ML estimates for known or invented materials (not first-principles results)

compound & space group & method & remark & result \\
\hline
MoSi$_{2}$ (110)/ML BiOCl junction & - & ML-r²SCAN+rVV10 with HSE06 band edges & this method failed a lab check & electron barrier height -0.45 eV \\
triclinic Co$_{3}$GaO$_{8}$Y$_{2}$ & P$\bar{1}$, No. 2 & ML-r2SCAN & - & static dielectric constant 15.5 \\
monoclinic CsP$_{2}$Se$_{7}$Y & C2, No. 5 & ML-HSE06 & - & estimated band gap 2.22 eV \\
Pt3Sn(111) on VN(110) (rock salt structure) & - & ML-r²SCAN+rVV10 & this method failed a lab check & reversible work per unit area to separate the interface into two free surfaces 2.88 J/m^2 \\
orthorhombic KO$_{3}$U & Pnma, No. 62 & ML-r²SCAN+U and HSE06 & - & static dielectric constant 16.4 \\
LaPtCuAl2 & R3m & ML-r2SCAN & - & bulk modulus B$_{0}$ 101 GPa \\
tetragonal Ba$_{12}$Bi$_{6}$SeTe$_{2}$ & I$\bar{4}$2d, No. 122 & ML-r²SCAN+rVV10 & - & hole effective mass 0.74 m0 \\
amorphous In$_{2}$O$_{3}$/Nb$_{2}$O$_{5}$-doped Na$_{2}$O (9 mol% In$_{2}$O$_{3}$ and 8 mol% Nb$_{2}$O$_{5}$) & - & ML-r2SCAN & a learned potential made the glass & static dielectric constant ε$_{0}$ 10.2 \\